Q: What does ML-HSE06 give for Ag2NiCuF8 in P2/m, no. 10?
A: The electronic permittivity is 3.9.

Task: estimate the ML-r²SCAN result for BaMgMo2S8 in P1.
Answer: electronic permittivity 6.3

Q: What does ML-r²SCAN give for CaZn4Sn2TeSe5S in P-1, no. 2?
A: The electronic permittivity by r2SCAN is 9.

Q: What does ML-HSE06 give for Cu2WO6 in Fddd?
A: The electronic permittivity is 6.8.

Task: estimate the ML-r2SCAN and r2SCAN+rVV10 result for BiSnBSe4 in P2_1, no. 4.
Answer: electronic permittivity 9

Task: estimate the ML-r²SCAN result for La2MoSiO8 in P21/c.
Answer: electronic permittivity 3.9

Q: What does ML-r²SCAN give for CaMg3SiN4 in Cm?
A: The electronic permittivity by r2SCAN is 4.7.

Q: What does ML-r²SCAN give for KNiAlF6 in Imma?
A: The electronic permittivity by r2SCAN is 2.1.